Estimates from a network trained on simulations for known or invented materials.

According to ML-r2SCAN, monoclinic Y6PN2S2 (#12) has a ΔHf of -1.83 eV per atom.
According to ML-r²SCAN+rVV10, monoclinic Na4P2Se6 (#12) has a predicted VBM–CBM gap of 2.19 eV.
At the ML-r²SCAN+rVV10 level, CsCl-type NdHg(100)/orthorhombic TiGe2(001) (remark: this method failed a lab check) shows an ideal work of separation of 2.77 J/m^2.
At the ML-r²SCAN+rVV10 with HSE06 band edges level, a rhombohedral Ca2AsI(10-14)/trigonal MgAl2C2(0001) heterostructure shows a barrier height for holes going from Ca2AsI to MgAl2C2 of -0.26 eV.
According to ML-r2SCAN, a neutral O monovacancy in orthorhombic Ge2SiO6 (#62) (in the oxygen-rich limit) has a defect formation enthalpy ΔHf of 4.47 eV.
At the ML-r²SCAN+rVV10 level, tetragonal Be3Cu2Te4 (#115) shows a conduction-band effective mass of 0.43 m0.
At the ML-r2SCAN level, a neutral Ba monovacancy in trigonal Ta8Ba7O24 (#164) (in the barium-rich limit) shows a defect formation enthalpy ΔHf of 2.59 eV.
According to ML-r2SCAN, amorphous Zn45Sn32Ga23 oxide (remark: a learned potential made the glass) has a static dielectric constant ε0 of 13.8.
At the ML model of a dielectric-dependent hybrid+SOC level, the interface of β-Al0.75In0.5Ga0.75O3 with β-AlIn0.25Ga0.75O3 on a (010) β-Ga2O3 substrate (remark: this method failed a lab check) shows a barrier height for electrons going from β-Al0.75In0.5Ga0.75O3 to β-AlIn0.25Ga0.75O3 of 0.67 eV.
According to ML-r2SCAN, orthorhombic Pt2Mn9La5Ba16O48 (#47) has a shear modulus G of 61 GPa.
According to ML-r²SCAN with HSE06 band edges, an O monovacancy in monoclinic Y2CaO4 (#15) (growth conditions giving the lowest defect formation energy) (remark: further charges may be stable) has a defect formation enthalpy with the Fermi energy at midgap of -0.98 eV.
At the ML-r2SCAN level, LaFe3 (R-3m) shows a predicted VBM–CBM gap of 0.00 eV.
According to ML-r2SCAN, Ru3GaAu2 (Immm) has a bulk modulus of 203 GPa.
At the ML-r²SCAN with HSE06 band edges level, the Pd3P–6H-SiC(000-1) interface (remark: this method failed a lab check) shows a Schottky barrier height for electrons of 0.87 eV.
At the ML-r2SCAN level, tetragonal Ag2NaAsO4 (#121) (remark: without LO-TO splitting) shows a highest optical phonon frequency at Γ of 767 1/cm.
According to ML-HSE06, a Te antisite on the Ag site in tetragonal TiCdAg2Te4 (#121) (remark: further charges may be stable) has an E(-/0) - E_VBM of 0.75 eV.